Estimated by a model fitted to DFT

{"compound": "GeAsSe(001) on top of K3AuO(100)", "method": "estimated r2SCAN+rVV10", "work of separation [J m-2]": 0.48}
{"compound": "NiSi(001) on top of PtSn(10-11)", "method": "estimated r2SCAN+rVV10", "work of separation [J m-2]": 2.87}
{"compound": "PtSe2(0001) on top of Cu3PSe4(010)", "method": "estimated r2SCAN+rVV10", "remark": "this method failed a lab check: work of separation", "work of separation [J m-2]": 0.41}
{"compound": "BaMoO3(110) on top of VH2(110)", "method": "estimated r2SCAN+rVV10", "work of separation [J m-2]": 2.39}
{"compound": "Ti2GaN(10-10) on top of ZnF2(110)", "method": "estimated r2SCAN+rVV10", "remark": "this method failed a lab check: work of separation", "work of separation [J m-2]": 1.29}
{"compound": "Pd7Se2(10-1) on top of VRh3(100)", "method": "estimated r2SCAN+rVV10", "work of separation [J m-2]": 4.36}
{"compound": "Be(0001) on top of Ba2ZnO3(010)", "method": "estimated r2SCAN+rVV10", "remark": "this method failed a lab check: work of separation", "work of separation [J m-2]": 0.65}
{"compound": "ZnWO4(010)/Bi(0001) interface", "method": "estimated r2SCAN+rVV10", "remark": "this method failed a lab check: a work of adhesion's change between two substrates", "work of separation [J m-2]": 0.32}
{"compound": "TaRu(101) on top of rhombohedral Al2O3(01-12)", "method": "estimated r2SCAN+rVV10", "remark": "this method failed a lab check: work of separation", "work of separation [J m-2]": 2.4}
{"compound": "CoSi(111) on top of TaB2(0001)", "method": "estimated r2SCAN+rVV10", "work of separation [J m-2]": 5.13}
{"compound": "Pm-3m TmTl(111) on Pm-3m TiTc(100)", "method": "estimated r2SCAN+rVV10", "work of separation [J m-2]": 3.28}
{"compound": "Pd2Si(11-21) on top of TaO2(101)", "method": "estimated r2SCAN+rVV10", "work of separation [J m-2]": 2.04}
{"compound": "Hf-ended SrHfO3(101)/Zr(0001) interface", "method": "estimated r2SCAN+rVV10", "remark": "this method failed a lab check: a work of adhesion's change between two substrates", "work of separation [J m-2]": 1.99}
{"compound": "HfB2(10-11) on top of MgTe(10-10)", "method": "estimated r2SCAN+rVV10", "remark": "this method failed a lab check: work of separation", "work of separation [J m-2]": 1.16}
{"compound": "Ni3C(11-23) on top of Au(100)", "method": "estimated r2SCAN+rVV10", "work of separation [J m-2]": 3.02}
{"compound": "Pnma YCuS2(001) on C2/c LaNbO4(22-1)", "method": "estimated r2SCAN+rVV10", "work of separation [J m-2]": 0.66}
{"compound": "Fd-3m YPt2(100) on Fm-3m Ir(110)", "method": "estimated r2SCAN+rVV10", "work of separation [J m-2]": 4.5}
{"compound": "Mo3Te4(10-11) on top of Nb2C(100)", "method": "estimated r2SCAN+rVV10", "work of separation [J m-2]": 2.32}
{"compound": "Fm-3m Ag(100) on Pnma CoB(001)", "method": "estimated r2SCAN+rVV10", "work of separation [J m-2]": 2.55}
{"compound": "InP(100) on top of CdSnAs2(100)", "method": "estimated r2SCAN+rVV10", "work of separation [J m-2]": 1.37}
{"compound": "Ba(110) on B-ended YB2(0001) (aluminium diboride structure)", "method": "estimated r2SCAN+rVV10", "remark": "this method has passed no lab check, and failed one on pairs that react", "work of separation [J m-2]": 3.22}
{"compound": "LaPt2(110) on top of MgPd(110)", "method": "estimated r2SCAN+rVV10", "work of separation [J m-2]": 2.37}
{"compound": "P63/mmc Ta2GaC(0001) on Im-3m V(111)", "method": "estimated r2SCAN+rVV10", "work of separation [J m-2]": 4.71}
{"compound": "Al2SiO5(001)/CuPd(110) interface", "method": "estimated r2SCAN+rVV10", "remark": "this method failed a lab check: a work of adhesion's change between two substrates", "work of separation [J m-2]": 0.91}